Q: What does ML-r2SCAN meta-GGA give for ZrFeIrIn(110) (space group #216)?
A: The vacuum work function is 4.2 eV.

Task: estimate the ML-r2SCAN with HSE06 band edges result for La$_{2}$Sn$_{5}$/c-BN (001) (remark: this method failed a lab check).
Answer: electron injection barrier 3.7 eV